Surrogate-model predictions

1. cubic Ca<sub>3</sub>SnO(110) on top of γ-AgI(110): ML-estimated r²SCAN+rVV10 work of separation 1.57 J/m²
2. Bi(0001) on SrMoO4(001) (scheelite structure): ML-estimated r²SCAN+rVV10 (remark: this method failed a lab check: a work of adhesion's change between two substrates) work of separation 0.28 J/m²
3. monoclinic Nb<sub>6</sub>C<sub>5</sub>(021) on top of anti-ThCr2Si2-type La<sub>2</sub>BiO<sub>2</sub>(103): ML-estimated r²SCAN+rVV10 work of separation 2.03 J/m²
4. tetragonal Ni<sub>3</sub>P(100) on top of rock-salt HgPo(100): ML-estimated r²SCAN+rVV10 work of separation 1.95 J/m²